- GaLa3O6 [#36], interstitial lanthanum (La_i): ML-r²SCAN with HSE06 band edges (remark: further charges may be stable) trap depth E_c − E_t (−/0) 0.92 eV
- LaAlTe4 [C2/c], neutral Al vacancy, Al-rich: ML-r2SCAN meta-GGA ΔM_net 0.72 μB
- Au2GeLi4 [#6]: ML-r²SCAN+rVV10 DOS(E_F) 0.235 per eV per atom
- BaO8V2Zr [#12]: ML-HSE06, of the electrons alone, at long wavelengths refractive index n 1.84
- Sn2CuSi4 [R-3m]: ML-r2SCAN meta-GGA DOS(E_F) 0.210 per eV per atom
- NiPd3As8 [R-3]: ML-r2SCAN meta-GGA imaginary part of the interband dielectric function at 1.5 eV 34.2
- Ca8O4S7Sr24Te21 [#147]: ML-r²SCAN+rVV10 E 64 GPa
- Al4V3 [#71]: ML-r2SCAN meta-GGA imaginary part of the interband dielectric function at 5 eV 12.2